Surrogate-model predictions

A vacancy of O next to interstitial Co in beta-Ga2O3 (C2/m) was studied in surrogate HSE06 hybrid DFT (remark: shallow levels aren't counted), where its (+2/+1) defect level above the top of the valence band equals 2.59 eV.
A copper–vacancy defect pair (Cu(i)–V(Si)) in α-quartz SiO2 (P3221) was studied in ML-estimated HSE06 hybrid DFT (remark: shallow levels aren't counted), where its acceptor ionization energy (0/-1) equals 3.44 eV.
Cl on O's site next to Cu on Al's site in alpha-Al2O3 (R-3c) was studied in estimated HSE06 hybrid DFT (remark: shallow levels aren't counted), where its acceptor ionization energy (0/-1) equals 3.48 eV.
Within ML-estimated HSE06 hybrid DFT, a manganese–copper defect pair (Mn(i)–Cu(i)) in Si (remark: shallow levels aren't counted) is found to have a (+1/0) defect level above the top of the valence band of 0.7 eV.
An indium–arsenic defect pair (In(Hf)–As(Hf)) in monoclinic HfO2 was studied in estimated HSE06 hybrid DFT (remark: shallow levels aren't counted), where its (-2/-4) defect level above the top of the valence band equals 5.04 eV.
Within ML-predicted HSE06 hybrid DFT, As on Zr's site next to Lu on Hf's site in HfZrO4 (Pc) (an ordered alloy) (remark: shallow levels aren't counted) is found to have a (+1/0) defect level above the top of the valence band of 0.54 eV.
A magnesium–magnesium defect pair (Mg(Si)–Mg(Si)) in HfSiO4 (I41/amd) was studied in estimated HSE06 hybrid DFT (remark: shallow levels aren't counted), where its (+2/+1) defect level above the top of the valence band equals 0.18 eV.